Surrogate-model predictions

compound, method, remark, ideal work of separation (W_sep) [J/m²]
MgAu(110)/cubic cadmium sulfide (100), ML-predicted r2SCAN+rVV10, this method failed a lab check: work of separation, 1.2
Nb3Te(100)/Nb3Pt(110), ML-predicted r2SCAN+rVV10, -, 4.5